# Estimates from a network trained on simulations for real and hypothetical materials

formula; space group; theory; B_0 [GPa]
MgGaCo4Ag2C2; P212121; ML-DFT-r2SCAN; 147
Lu₂Gd₂P₃; #194; ML-r2SCAN+rVV10; 85
CuReO3; Cc; ML-r2SCAN+U; 180
PrGeS3; P21/c; ML-r2SCAN+rVV10; 50.5